Estimates, from a fitted model

# ML-estimated bulk modulus B [GPa]; ML-estimated hardness [GPa]; ML-estimated Debye temperature θ_D [kelvin]
BaGa3Co2 = 66 5.2 276
Ga0.94B0.06N (space group #194) = 188 16.1 613
Al3.8Be0.2SiC4 = 181 10.9 833
V2Mo2O11 = 42.2 4.60 395
Ba3Co2O6 = 104 5.8 303
NaRu4Sb12 = 99 4.74 260
PrSrSi3 = 65 4.71 341
LaGe3 (space group #166) = 67 2.42 290